Values estimated by a neural network for real and hypothetical materials:

1. Ba2AgAu4Zn3 in P-4m2: ML-r2SCAN Poisson's coefficient ν 0.410
2. NaTi6Ta4V3NPd25 in P3: ML-r2SCAN FM stabilisation energy against the most favourable competing order -16 meV per magnetic atom